Task: estimate the ML-r2SCAN meta-GGA result for CaNb2N (R-3m, no. 166).
Answer: estimated energy band gap 0.00 eV

Task: estimate the ML-r²SCAN+rVV10 result for K2Pt2Rh (Immm, no. 71).
Answer: bulk modulus B0 73 GPa

Task: estimate the ML-r²SCAN with hybrid band edges result for amorphous Al0.9Sr0.1O1.45 on top of monolayer MoSe2 (remark: a learned potential made the glass; this method failed a lab check).
Answer: conduction band offset (Al0.9Sr0.1O1.45 relative to MoSe2) 2.11 eV

Task: estimate the ML-r2SCAN meta-GGA result for Hf5Sn3Ge (P63/mcm, no. 193).
Answer: room-temperature resistivity 48 μΩ cm

Q: What does ML-r2SCAN meta-GGA give for Ca3Al2Ge2 (Immm, no. 71)?
A: The ħω_p is 2.60 eV.

Q: What does an ML model of a dielectric-dependent hybrid with spin–orbit coupling give for the PbHfO3/BiScO3 heterojunction (substrate: SrTiO3(001)) (remark: this method failed a lab check)?
A: The conduction band lineup (BiScO3 measured from PbHfO3) is 0.48 eV.

Q: What does ML-r²SCAN+U, with HSE06's ε∞ give for Na2MgZnF6 (Pna21)?
A: The static dielectric constant is 7.0.

Q: What does ML-r²SCAN+rVV10 with HSE06 band edges give for the interface between Cr (110) and Sb2O3 (100) (valentinite type)?
A: The n-type SBH is 1.03 eV.